Machine-learning estimates for known or invented materials.

A neutral oxygen vacancy defect in Sr3TaMnRu3O16 (space group P-6m2) (O-rich conditions) was studied in ML-r2SCAN, where its formation energy equals 1.70 eV. Within ML-r2SCAN, a (0001)-oriented surface of TiTa3S6 (titanium tantalum sulfide) (space group P63/mcm) is found to have an E_ads(H) from r2SCAN of -0.57 eV. Within ML-r2SCAN, Na and Pb on each other's sites in Na15Pb4 (space group I-43d) (charge: 0) is found to have a ΔE for site exchange of a nearby atom pair of 0.78 eV. Europium at the scandium position in ScBO3 (scandium borate) (space group R-3c) was studied in ML-r2SCAN with HSE06 band edges (remark: further charges may be stable), where its trap level Et − Ev (0/-) equals 4.55 eV. Hg4SiSe6 (space group Cc) was studied in ML-r2SCAN+rVV10, where its average electron effective mass equals 0.088 mₑ. amorphous Al57Ta30Zr13 oxide was studied in ML-r2SCAN+rVV10 (remark: a learned potential made the glass), where its formation energy relative to the pure elements equals -3.21 eV/atom. Within ML-r2SCAN, Mg4Be4ZnCuO10 (space group Cm) is found to have an estimated VBM–CBM gap of 0.97 eV. Within ML-r2SCAN with HSE06 band edges, the Ru2Si/GaN(0001) interface (remark: this method failed a lab check) is found to have a φBn of 1.17 eV.